Machine-learning estimates, not calculations

When TiSi2(001) (Cmcm) grown on hexagonal close-packed Os(10-11) is calculated with ML-r²SCAN+rVV10, the interface separation energy is 4.97 J m-2.
When hexagonal NdGa2(10-11) grown on monoclinic Ga2O3(100) is calculated with ML-r²SCAN+rVV10 (remark: this method failed a lab check: work of separation), the interface separation energy is 1.11 J m-2.
When cubic ScAl3(100) grown on orthorhombic RuAs2(101) is calculated with ML-r²SCAN+rVV10 (remark: this method failed a lab check: work of separation), the interface separation energy is 2.64 J m-2.
We ran ML-r²SCAN+rVV10 on orthorhombic Nb3B4(001) grown on cubic ZnS(110) (remark: this method failed a lab check: work of separation) and found that its interface separation energy is 2.25 J m-2.
We ran ML-r²SCAN+rVV10 on orthorhombic Cs2S3(110) grown on tetragonal SnO2(110) and found that its interface separation energy is 0.64 J m-2.
We ran ML-r²SCAN+rVV10 on MAX-phase Zr2InN(0001) grown on cubic AcH2(111) and found that its interface separation energy is 1.91 J m-2.
We ran ML-r²SCAN+rVV10 on Pm-3m HoRh(100) on F-43m ZnSe(110) (remark: this method failed a lab check: work of separation) and found that its interface separation energy is 2.08 J m-2.
We ran ML-r²SCAN+rVV10 on I4/mmm Gd2BiO2(001) on P63/mcm Zr5Ge3(10-10) and found that its interface separation energy is 2.7 J m-2.
When Fd-3m LaNi2(111) on P-3m1 La2O3(0001) is calculated with ML-r²SCAN+rVV10 (remark: this method failed a lab check: work of separation), the interface separation energy is 1.29 J m-2.
When I4/mcm Hf2Ge(101) on Im-3m Mo(110) is calculated with ML-r²SCAN+rVV10, the interface separation energy is 4.33 J m-2.
When B2 TmTl(110) grown on chalcopyrite AgAlTe2(110) is calculated with ML-r²SCAN+rVV10 (remark: this method failed a lab check: work of separation), the interface separation energy is 1.23 J m-2.
When cubic BaO(100) grown on orthorhombic perovskite NdRhO3(001) is calculated with ML-r²SCAN+rVV10, the interface separation energy is 1.15 J m-2.
We ran ML-r²SCAN+rVV10 on orthorhombic Ni3B(001) grown on simple cubic Po(100) and found that its interface separation energy is 2.03 J m-2.
When 3C-Ag(100) grown on tetragonal TaAs(103) is calculated with ML-r²SCAN+rVV10, the interface separation energy is 1.62 J m-2.
When hexagonal CdS(0001)B grown on trigonal La2O2Se(0001) is calculated with ML-r²SCAN+rVV10, the interface separation energy is 0.85 J m-2.
When C49 ZrSi2(010) grown on MgCu2-type YNi2(111) is calculated with ML-r²SCAN+rVV10, the interface separation energy is 3.78 J m-2.
When L12 Ni3Si(100) grown on ReO3-type ScF3(100) is calculated with ML-r²SCAN+rVV10 (remark: this method failed a lab check: work of separation), the interface separation energy is 0.71 J m-2.
When hexagonal Ti(10-10) grown on cubic LaSn3(110) is calculated with ML-r²SCAN+rVV10, the interface separation energy is 3.25 J m-2.
We ran ML-r²SCAN+rVV10 on Pm-3m PrMg(100) on Pm-3m ThTe(111) and found that its interface separation energy is 1.71 J m-2.
When cubic RhSi(100) grown on cubic CoSi2(111) is calculated with ML-r²SCAN+rVV10, the interface separation energy is 2.64 J m-2.
We ran ML-r²SCAN+rVV10 on cubic TbHg(111) grown on cubic YbHg(111) and found that its interface separation energy is 2.57 J m-2.
We ran ML-r²SCAN+rVV10 on P63/mmc C(0001) on P6/mmm TaB2(10-12) and found that its interface separation energy is 1.02 J m-2.
When orthorhombic PtGe(011) grown on body-centered cubic V(111) is calculated with ML-r²SCAN+rVV10, the interface separation energy is 4.11 J m-2.
When orthorhombic InBr(110) grown on orthorhombic Ag2SiO3(010) is calculated with ML-r²SCAN+rVV10, the interface separation energy is 0.97 J m-2.